# Surrogate-model predictions (not simulated directly)

ZnCoTi(PO4)3 (P212121)
functional: ML-r2SCAN+U
hole effective mass m_h*: 6.3 m0